* SrCa3TiN4 [Pmm2], at 300 K: ML-DFT-r2SCAN percent 4-phonon contribution to τ⁻¹ of heat-carrying phonons 6.4
* BiInO3 [P63cm], at 300 K: ML-DFT-r2SCAN percent 4-phonon contribution to τ⁻¹ of heat-carrying phonons 7.0
* LaInSe2 [Cm], at 300 K: ML-r2SCAN+rVV10 percent 4-phonon contribution to τ⁻¹ of heat-carrying phonons 12.3
* Ac(CN2)F [Cmcm], at 300 K: ML-DFT-r2SCAN percent 4-phonon contribution to τ⁻¹ of heat-carrying phonons 13.0
* Al3Eu4BrF16 [P4/nmm, tetragonal], calculated at 300 K: ML-DFT-r2SCAN percent 4-phonon contribution to τ⁻¹ of heat-carrying phonons 12.9
* CuYSeS [P3m1, trigonal], calculated at 300 K: ML-DFT-r2SCAN percent 4-phonon contribution to τ⁻¹ of heat-carrying phonons 14.6
* Mg2LaCa2O5 [P-1, triclinic], calculated at 300 K: ML-r2SCAN+U percent 4-phonon contribution to τ⁻¹ of heat-carrying phonons 6.9
* Ga2CdMnTe6Se2 [P21, monoclinic], calculated at 300 K: ML-r2SCAN+rVV10 percent 4-phonon contribution to τ⁻¹ of heat-carrying phonons 10.9
* Ba3Mg3(TeO6)(PO4)2 [P321], at 300 K: ML-DFT-r2SCAN percent 4-phonon contribution to τ⁻¹ of heat-carrying phonons 12.4
* KSr2Li2IO8 [P-1], at 300 K: ML-DFT-r2SCAN percent 4-phonon contribution to τ⁻¹ of heat-carrying phonons 17.7
* K2Sn(AsO4)2 [P-3], at 300 K: ML-DFT-r2SCAN percent 4-phonon contribution to τ⁻¹ of heat-carrying phonons 24.1
* Y2ZrS5 [Pnma], at 300 K: ML-DFT-r2SCAN percent 4-phonon contribution to τ⁻¹ of heat-carrying phonons 3.30
* Dy3Au3Sb4 [I-43d], at 300 K: ML-DFT-r2SCAN percent 4-phonon contribution to τ⁻¹ of heat-carrying phonons 4.81
* AuK2Cs3As2 [P31c, trigonal], calculated at 300 K: ML-r2SCAN+rVV10 percent 4-phonon contribution to τ⁻¹ of heat-carrying phonons 14.6
* Sr2Si [Pnma], at 300 K: ML-DFT-r2SCAN percent 4-phonon contribution to τ⁻¹ of heat-carrying phonons 8.9
* Dy3InS6 [P21/m, monoclinic], calculated at 300 K: ML-DFT-r2SCAN percent 4-phonon contribution to τ⁻¹ of heat-carrying phonons 7.9
* ZrAg2H6 [P-62m, hexagonal], calculated at 300 K: ML-DFT-r2SCAN percent 4-phonon contribution to τ⁻¹ of heat-carrying phonons 21.3
* Sr2SeO [R-3m, rhombohedral], calculated at 300 K: ML-r2SCAN+rVV10 percent 4-phonon contribution to τ⁻¹ of heat-carrying phonons 10.8
* AlLiSi2S6 [C2/c, monoclinic], calculated at 300 K: ML-DFT-r2SCAN percent 4-phonon contribution to τ⁻¹ of heat-carrying phonons 12.3
* MgPtAl2O6 [R-3, rhombohedral], calculated at 300 K: ML-r2SCAN+U percent 4-phonon contribution to τ⁻¹ of heat-carrying phonons 2.26
* MgTi2O5 [Pbam], at 300 K: ML-DFT-r2SCAN percent 4-phonon contribution to τ⁻¹ of heat-carrying phonons 10.9
* CdRbTe2At3Cl2 [P21, monoclinic], calculated at 300 K: ML-r2SCAN+rVV10 percent 4-phonon contribution to τ⁻¹ of heat-carrying phonons 18.0
* AlZn2AgS4 [I-42m, tetragonal], calculated at 300 K: ML-DFT-r2SCAN percent 4-phonon contribution to τ⁻¹ of heat-carrying phonons 21.1
* Zn2CdGa2Te4Se2 [P-1], at 300 K: ML-r2SCAN+rVV10 percent 4-phonon contribution to τ⁻¹ of heat-carrying phonons 10.6
* Hf3GeO8 [C222, orthorhombic], calculated at 300 K: ML-DFT-r2SCAN percent 4-phonon contribution to τ⁻¹ of heat-carrying phonons 4.69
* PbGe4O10 [Pnnm], at 300 K: ML-DFT-r2SCAN percent 4-phonon contribution to τ⁻¹ of heat-carrying phonons 3.96
* Ni3CrV8Ti8O40 [P-6m2, hexagonal], calculated at 300 K: ML-r2SCAN+U percent 4-phonon contribution to τ⁻¹ of heat-carrying phonons 10.0
* AlGa2Sb3 [I-4m2, tetragonal], calculated at 300 K: ML-r2SCAN+rVV10 percent 4-phonon contribution to τ⁻¹ of heat-carrying phonons 21.1
* ZrSr2Ba4O8 [Cm, monoclinic], calculated at 300 K: ML-DFT-r2SCAN percent 4-phonon contribution to τ⁻¹ of heat-carrying phonons 10.6
* Co4Mn11Sr2O30 [I-42d, tetragonal], calculated at 300 K: ML-r2SCAN+U percent 4-phonon contribution to τ⁻¹ of heat-carrying phonons 3.77
* CrO5Te [P-1, triclinic], calculated at 300 K: ML-DFT-r2SCAN percent 4-phonon contribution to τ⁻¹ of heat-carrying phonons 9.1